Output of a DFT surrogate for possibly hypothetical materials (not calculations)

Task: estimate the ML-r2SCAN+rVV10 with HSE06 band edges result for sillenite Bi12GeO20(110) on scheelite CaWO4(001).
Answer: conduction offset (film less substrate) -0.75 eV

Q: What does ML-r2SCAN+rVV10 with HSE06 band edges give for cubic PrN(100) on zircon-type YVO4(100) (remark: 4f levels left out)?
A: The conduction offset (film less substrate) is -0.04 eV.

Q: What does ML-r2SCAN+rVV10 with HSE06 band edges give for P-31m SrSb2O6(11-20) on Pnma CaTiO3(010)?
A: The conduction offset (film less substrate) is 0.05 eV.

Q: What does ML-r2SCAN+rVV10 with HSE06 band edges give for cation-ordered rock-salt Li3NbO4(100) on rock-salt KF(100)?
A: The conduction offset (film less substrate) is -0.96 eV.

Q: What does ML-r2SCAN+rVV10 with HSE06 band edges give for tetragonal SnO2(101) on cubic Ge(110), fit 2?
A: The conduction offset (film less substrate) is -0.73 eV.

Task: estimate the ML-r2SCAN+rVV10 with HSE06 band edges result for orthorhombic KAs(001) on palmierite-type Sr3V2O8(0001).
Answer: conduction offset (film less substrate) -0.11 eV

Task: estimate the ML-r2SCAN+rVV10 with HSE06 band edges result for tetragonal BaO2(001) on double perovskite Ca3WO6(001).
Answer: conduction offset (film less substrate) 0.10 eV

Task: estimate the ML-r2SCAN+rVV10 with HSE06 band edges result for tetragonal LuPO4(100) on AgErTe2(0001) (R-3m) (remark: 4f levels left out).
Answer: conduction offset (film less substrate) 2.06 eV

Task: estimate the ML-r2SCAN+rVV10 with HSE06 band edges result for cubic CsPbCl3(100) on β-K2SO4(100).
Answer: conduction offset (film less substrate) -3.07 eV

Q: What does ML-r2SCAN+rVV10 with HSE06 band edges give for tetragonal PbTiO3(100) on orthorhombic SrSi6N8(100), fit 2?
A: The conduction offset (film less substrate) is -1.99 eV.

Q: What does ML-r2SCAN+rVV10 with HSE06 band edges give for orthorhombic BeSiN2(010) on cubic InP(110)?
A: The conduction offset (film less substrate) is 3.31 eV.

Task: estimate the ML-r2SCAN+rVV10 with HSE06 band edges result for Fm-3m BaS(100) on P-4m2 Si3Ge(112) [diamond structure (110)].
Answer: conduction offset (film less substrate) 0.08 eV